* InP4Se10S (P1): ML-r2SCAN+rVV10 shifted to the HSE06 gap n(0) 2.85
* Ir2Mn5 (No. 12): ML-r²SCAN volume 13.8 Å^3/atom
* Li2ZnO2 (C2/c), at 300 K: ML-r²SCAN isochoric heat capacity per unit volume 3.14 MJ/(m³ K)
* CaF3Nb3O3 (No. 99): ML-r²SCAN largest energy harvesting figure of merit e31,f²/ε 1.02 GPa
* BaF2(111) on a SiC(110) (F-43m) substrate: ML-r2SCAN+rVV10 with HSE06 band edges conduction band offset (film relative to the substrate) 1.74 eV
* MnZrF6 (Fm-3m): ML-r2SCAN+U+rVV10 cV(298 K) 0.646 kJ/(kg K)
* IrMnO6Rb (No. 149), at 300 K: ML-r2SCAN+U lattice thermal conductivity κL for 100 nm grains 3.48 W/m-K
* O3SbY (No. 15): ML-r2SCAN+U and HSE06 refractive index anisotropy (Δn) 0.078
* BaCa2Zr2TeO10 (C2/m): ML-r²SCAN conduction-band polaron binding energy 185 meV
* Ga3ScSi12TeY3 (No. 107): ML-r²SCAN real part of the dielectric constant at a wavelength of 633 nm -0.2
* Pb(111) on NbN(110) (rock salt structure): ML-r2SCAN+rVV10 equilibrium interface separation deq 2.43 Å
* Be2GeO4 (No. 31), at 300 K: ML-r2SCAN+U phonon frequency below which 50% of the heat is carried 101 cm-1
* Au2IrZn3 (No. 65): ML-r²SCAN dielectric loss factor ε″ at 633 nm wavelength 14.4
* In4RhSc5 (No. 123): ML-r²SCAN interband part of Im ε(ω) at a photon energy of 1 eV 24.2
* glaserite-type LuO8Rb3V2: ML-r²SCAN Fröhlich coupling constant α for electrons 5.8
* Er7Zn2Te2 (C2/m): ML-r²SCAN DOS at the Fermi level 0.63 per eV per atom